Estimates, from a fitted model

For each compound: ML-estimated Debye temperature [K]; ML-estimated modulus of compression [gigapascals]; ML-estimated enthalpy of formation [eV per atom]; ML-estimated highest phonon frequency [cm-1]
Tm0.2Kr0.8: 95.5, 9.0, -0.71, 174
CoNi0.25Ge: 403, 170, -0.22, 331
SnCoGe: 348, 127, -0.12, 266
BaCo2P3.4Sn0.6: 388, 96, -0.69, 406
EuVAgO4: 323, 120, -2.4, 754
Co2Ba2HN3: 307, 71, -0.57, 1557
Tl2Dy3Rb6I9Cl12: 122, 14.1, -1.8, 245
Nb2RuC: 463, 257, -0.46, 603